1. NbTi2 (P6/mmm), (11-22) slab: ML-r2SCAN+rVV10 electron work function 3.84 eV
2. Rb3NdSb2Te6 (P-3): ML-r²SCAN ΔH_f -0.99 eV atom⁻¹